Rough figures, taken from calculations and perturbed at random.

According to approximate DFT (r2SCAN), the solute-vacancy binding energy (positive if they attract) for diffusion of Au-site Ta via Au vacancies in gold (Au) (Fm-3m, fcc) equals 0.19 eV.
With approximate hybrid DFT (HSE06), the migration barrier (in all three dimensions) for Li interstitial migration in lanthanum aluminum oxide (LaAlO3) (R-3c, rhombohedral, q = +1) is about 0.26 eV.
For hexagonal InN(10-10) covered by cubic ZrRh3(100) (remark: this method failed a lab check: work of separation), approximate r²SCAN+rVV10 gives the work of separation as 2.88 J/m².
We report the approximate DFT (r2SCAN) segregation energy (from the interior of InP) for Zn in place of Al or In at the interface of In0.5Al0.5As on InP(001) (0.72×10¹⁴ per cm²) as -0.07 eV.
In the case of diffusion of Si-site Ga via Si vacancies in carborundum (SiC) (P6_3mc, 4H, q = -2, unpaired electrons: 3) (remark: The lowest form has the vacancy as far from the guest as the definition allows, so they may repel, and be kept together only by the definition; At the lowest form or the saddle a carrier is only weakly bound, and spreads over much of the supercell; If the spin changes on the way, to 1 unpaired electrons, the barrier in r2SCAN could be as low as 3.64 eV; If the spin changes on the way, to 1 unpaired electrons, the barrier in HSE06 could be as low as 3.52 eV), the migration barrier (within the (0 0 1) plane) from approximate hybrid DFT (HSE06) is 4.0 eV.
The predicted segregation energy at the deepest site for Br in Ta at 650 K, using approximate DFT (r2SCAN), is -2.81 eV.
The approximate DFT (r2SCAN) value of the lowest energy found relative to the nearest pair (charge -1, 4.7 Å apart) for C replacing As complexed with In replacing Ga (CAs–InGa) in zinc-blende gallium(III) arsenide (F-43m) is about 0.14 eV.
For a system consisting of Y replacing Al complexed with an O self-interstitial (Y(Al)–O(i)) in sapphire (aluminium oxide), the approximate DFT (r2SCAN) binding energy (positive if they attract) (Y_Al(+1) + O_i(+1) → Y_Al–O_i(+2)) is 0.55 eV.
For reference, the approximate DFT (r2SCAN) segregation energy per defect for Mo Σ5(310) GB + N_i (site 1) + O_i (site 2) + C_Mo (tight site) is about -1.62 eV.
Within approximate DFT (r2SCAN), the migration barrier (within the (0 0 1) plane) for C migration by the interstitial mechanism in InGaAs2 (P-4m2, ordered zinc-blende, charge 0, unpaired electrons: 2) (remark: The search reached its limit of time before it had tried every likely hop, so a lower path is likelier than usual; In r2SCAN, with 0 unpaired electrons, a form that isn't compact lies up to 0.2 eV below the one that the barrier counts from; In r2SCAN, at the highest saddle, a mostly filled level lies 0.22 eV above the host's conduction edge, so with that method's gap the defect may not hold this charge there; In HSE06 the form with 0 unpaired electrons is 0.08 eV lower, and its own barrier is 0.68 eV) comes to about 0.46 eV.
The predicted segregation energy from the bulk for Sb substituting for Si in atomic plane 4 of the interface between amorphous Ti0.33(Si,Ge)0.67 and Si0.5Ge0.5 (site 1, coordinated by 1 Ge and 3 Si, sample 4), using approximate r²SCAN (VASP, unrelaxed), is -0.03 eV.
